Approximate values from a learned model for known or invented materials

Cs₂ZnI₄ [Pnma] by ML-r2SCAN+rVV10 shifted to the HSE06 gap -> RI at 589 nm (along c) 1.93
Sr₂LaAlSe₅ [Cmc2₁] by ML-r2SCAN+rVV10 shifted to the HSE06 gap -> RI at 589 nm (along c) 2.56
CuTaF₈ [P2₁/m] by ML-r2SCAN+rVV10 shifted to the HSE06 gap -> RI at 589 nm (along c) 1.75
HgMgCl₄ [P-4m2] by ML-r2SCAN+rVV10 shifted to the HSE06 gap -> RI at 589 nm (along c) 1.82